ML estimates for known or invented materials (not calculations)

| Compound | Symmetry | Functional | Remark | Result |
|---|---|---|---|---|
| (011̄3)-oriented AgAu₂Al₆ surface | P3̄m1, trigonal | ML-r2SCAN meta-GGA | - | work function 4.43 eV |
| Cs₃KCd₂Sn₂ | Pm, monoclinic | ML-r2SCAN meta-GGA | without LO-TO splitting | top optical phonon 189 cm-1 |
| AuNb6Cr5 | P3m1 | ML-r2SCAN meta-GGA | - | plasma energy in r2SCAN 3.31 eV |
| amorphous Si51La39Mg10 oxynitride with 50% N | - | ML-r2SCAN+rVV10 | a learned potential made the glass | Young's modulus 107 GPa |
| TiNi₂Ga/GaSb(001) Schottky junction | - | ML-r2SCAN with HSE06 band edges | this method failed a lab check | electron barrier 0.28 eV |
| TiIr₃/Si(001) Schottky junction | - | ML-r2SCAN meta-GGA | - | interface energy -0.07 J/m² |
| monoclinic Bi₂Se₃O₁₀(110)/cuprite Cu₂O(110) junction | - | ML-r2SCAN+rVV10 with HSE06 band edges | - | valence offset (film less substrate) -2.85 eV |
| NaGeAu2Sb2 | P-3m1 | ML-r2SCAN+rVV10 | - | estimated band gap 0.00 eV |